Estimates, from a fitted model

# ML-estimated volume per atom [Å³/atom]; ML-estimated melting point [kelvins]; ML-estimated bulk modulus [GPa]; ML-estimated thermal conductivity [W/(cm K)]
AlCa<sub>2</sub>Li<sub>2</sub>O<sub>12</sub>P<sub>3</sub>, 11.07, 1500, 87, 0.0196
As<sub>3</sub>Li<sub>2</sub>MnSr, 21.0, 1200, 44.5, 0.0192
cubic Cu<sub>2</sub>SnW (Fm-3m), 14.71, 1300, 151, 0.263
Cd<sub>2</sub>IrK<sub>3</sub>O<sub>6</sub>, 15.36, 1200, 73, 0.0215
ZnH<sub>2</sub>C<sub>3</sub>N<sub>3</sub>O<sub>2</sub>, 11.54, 550, 18.1, 0.0194
NaAsCO2F3, 14.34, 500, 16.2, 0.0151
Ba2SmTaCu2O8, 13.39, 1800, 118, 0.0250
Fe<sub>2</sub>Ge<sub>12</sub>H<sub>13</sub>O<sub>6</sub>S<sub>2</sub>V, 14.29, 690, 32.1, 0.0198